Machine-learning estimates for real and hypothetical materials.

Calculations on ZnInAsTe (space group Pca21) (temperature: 300) with ML-r2SCAN+rVV10 yield an isotopically pure average lattice thermal conductivity at 300 K (r2SCAN, BTE) of 9 W/m-K.

With ML-r2SCAN meta-GGA, we obtain for C10H22MgO2 (space group C2/c) an isotopically pure average lattice thermal conductivity at 300 K (r2SCAN, BTE) of 1.6 W/m-K.

With ML-r2SCAN meta-GGA, we obtain for Ba4OF6 (space group P-42m) (temperature: 300) an isotopically pure average lattice thermal conductivity at 300 K (r2SCAN, BTE) of 3 W/m-K.

Calculations on SrTe2O7 (space group P212121) (temperature: 300) with ML-r2SCAN meta-GGA yield an isotopically pure average lattice thermal conductivity at 300 K (r2SCAN, BTE) of 1.8 W/m-K.